Estimates, from a fitted model

Table. ML-estimated c lattice parameter [nm].
V12NaP4Se12Br (P31c) 0.955
Co2NdAs2 (P4/nmm) 0.926
ScLi3Si2O7 (P63/mmc) 1.255
Ni7Y2B3 (P6/mmm) 0.817
SmP2Pt2 (I4/mmm) 0.973
Sr0.17Cd0.83MnO2 (P4/mmm) 0.950
Cu2ZnSn0.36Ge0.64Se4 (I-4) 1.109
LaNi0.468Sb2Au0.468 (P4/nmm) 1.140
KN (I4/mcm) 0.814
YbPd2B2 (I4/mmm) 0.789
ScAu2P2 (I4/mmm) 1.056
GdCuSb2 (P4/nmm) 0.950
FeSrGe (P4/nmm) 0.783
Mn3SiS (I4/mcm) 0.663
Mo3LiLaO8 (P3m1) 0.988
SbP2N2 (I4/mmm) 0.963
Cs0.6Rb0.4O1.87 (I4/mmm) 0.886
Nb2As0.86S0.14C (P63/mmc) 1.239
Al3GaSi2 (P6/mmm) 0.591
Ti3.074Zr0.05Al0.804Si0.072 (P63/mmc) 0.564
CdNaSb (P63/mmc) 0.798
TbSi4Ru9 (I4/mcm) 0.713
Ca2Ge3Ni (P6/mmm) 0.4111
Sr(ReO4)2 (P-3m1) 0.992